Rough figures, taken from calculations and perturbed at random.

The binding energy Eb for C_O^{×} + F_i^{×} -> (C_O-F_i)^{×} (isolated defects minus complex) that approximate HSE06 assigns to the C_O–F_i pair in alpha-quartz SiO2 (P3221) (remark: C_O–F_i can rearrange into a lower defect; F_i can rearrange into a lower defect) is 4.1 eV.
According to approximate r²SCAN+rVV10, the interfacial work of separation for the zinc(0001)–zinc blende-type boron phosphide (110) interface (remark: this method failed its lab check) equals about 0.9 J/m^2.
The binding energy Eb for neutral defects (isolated defects minus complex) that approximate HSE06 assigns to the C_As–H_i pair in c-BAs is 2.45 eV.
The approximate HSE06 data give the binding energy Eb for Al_Hf′ + Ta_Hf′′′′′ -> (Al_Hf-Ta_Hf)′′′′′′ (isolated defects minus complex) for the Al_Hf–Ta_Hf pair in ferroelectric orthorhombic HfO2 (remark: some electrons of Al_Hf–Ta_Hf(-6) may be the host's own; Al_Hf–Ta_Hf(-6) may not be converged; some electrons of Ta_Hf(-5) may be the host's own; Ta_Hf(-5) may not be converged) as -0.5 eV.
If approximate HSE06 is used for F on C's site next to a vacancy of C in 4H-SiC (P63mc), the resulting binding energy Eb for neutral defects (isolated defects minus complex) is about 2.45 eV.
Entry for S in place of Ge at the interface of GaAs on Ge(001) (1.55×10¹⁴ per cm²): approximate r²SCAN interface segregation energy E_seg with respect to bulk Ge = -0.52 eV.
Within the approximate LDA (Quantum ESPRESSO, on a learned potential's structure) approximation, the segregation energy per point defect for a (11-23) grain boundary in Ru with S in hole 2 and its roomy atom taken out takes the value about -2.91 eV.
Density functional theory with approximate r²SCAN puts the E_seg (relative to bulk GaAs) for the In0.25Ga0.75As/GaAs(001) heterojunction with an interfacial C_As defect (1.56×10¹⁴ per cm²) at about -0.12 eV.
We report the approximate r²SCAN single-vacancy formation energy for vacancy-assisted diffusion of substitutional Ni on Ru sites in hexagonal Ru (P63/mmc, hcp) as 3.30 eV.
Turning to the B_Si–Li_i pair in quartz (SiO2) (P3221), the approximate HSE06 binding energy Eb for neutral defects (isolated defects minus complex) amounts to about 7.09 eV.
In this work, the metastable (−2/−3) level relative to the valence band maximum for the V_Si–H_i pair in hafnon (HfSiO4) at the approximate HSE06 level is about 2.5 eV.
Evaluating the migration barrier in the (0 0 1) plane for W migration by the interstitial mechanism in YOF (R-3m, rhombohedral, charge +6) (remark: r2SCAN's barrier changed by -1.82 eV from the smaller supercell to the larger, so it may not be converged in the cell's size; In r2SCAN another form that isn't compact lies up to 0.2 eV below the one that the barrier counts from; In r2SCAN the search met a form with two or more host atoms on other elements' sites, 4.0 eV under the path's top; The r2SCAN search in 96 sites also met a path whose top is at only about 1.3 eV; The lowest form's or the saddle's largest moves, in the smaller cell and then in HSE06, add up to over 0.8 Å, so HSE06's value is less sure) with approximate r²SCAN gives 1.5 eV.
The approximate HSE06 binding energy Eb for neutral defects (isolated defects minus complex) for the Cl_S–Re_Mo pair in 2H-MoS2 (remark: the donor level of Re_Mo is probably too deep) is about 0.12 eV.
Property: (+1/−1) level relative to the valence band maximum; system: the Sc_Ga–F_i pair in wurtzite GaN (remark: Sc_Ga–F_i(+1) can rearrange into a lower defect; Sc_Ga–F_i can rearrange into a lower defect; the host may rearrange around Sc_Ga–F_i(+1)); approximate HSE06 value: about 0.5 eV.
For the F_O–La_Hf pair in monoclinic HfO2, the approximate r²SCAN metastable (0/−1) level relative to the valence band maximum is 4.28 eV.
